Estimates for ideal, clean interfaces

ML-predicted r2SCAN+rVV10 predicts that R-3m PdCoO2(01-15) on P-4m2 AlGaAs2(100) [zincblende (110)] (remark: this method failed a lab check: work of separation) has a work of separation of 2.03 J/m².
ML-predicted r2SCAN+rVV10 gives Mo3Ge(100) [Pm-3n] deposited on LiZnN(100) [F-43m] (remark: this method failed a lab check: work of separation) a work of separation of 3.27 J/m².
ML-predicted r2SCAN+rVV10 gives ScRh3(100) [Pm-3m] deposited on Cu2CdSnS4(001) [I-42m] (remark: this method failed a lab check: work of separation) a work of separation of 2.44 J/m².
ML-predicted r2SCAN+rVV10 gives P4/nmm NdOCl(001) on P63/mmc WS2(0001) a work of separation of 0.23 J/m².